* V3Pt on AlN(000-1): ML-r2SCAN with HSE06 band edges (remark: this method failed a lab check) Φ<sub>Bn</sub> 2.28 eV
* V<sub>2</sub>Ga<sub>5</sub> on a diamond(110) substrate: ML-r2SCAN with HSE06 band edges (remark: this method failed a lab check) Φ<sub>Bn</sub> 4.29 eV